Output of a DFT surrogate for materials that may not exist (not simulated directly)

Calculations on a (410)-oriented surface of CaAg<sub>4</sub>P<sub>3</sub> (space group Pnma) with ML-r²SCAN yield an E<sub>vac</sub> − E<sub>F</sub> of 4.48 eV.
With ML-HSE06 on a learned potential's paths, we obtain for Sr migration by the vacancy mechanism in Sr2La6CrMo2O20 (space group Imm2) (charge: 2, path: the easiest) a migration energy barrier of 1.53 eV.
Calculations on Li<sub>4</sub>FeGa<sub>3</sub> (space group P4/mmm) with ML-r²SCAN yield an estimated band gap of 0.00 eV.
With ML-HSE, we obtain for interstitial K in K4Sn3Pb3O14 (space group Cc) (remark: further charges may be stable) a charge-state transition level (+1/0) referenced to the VBM of 2.25 eV.